Estimates from a network trained on simulations for possibly hypothetical materials.

Formula & Space group & Method & Predicted E_gap [eV] \\
\hline
MnTiO4 & Pmmm & ML-HSE06 & 2.04 \\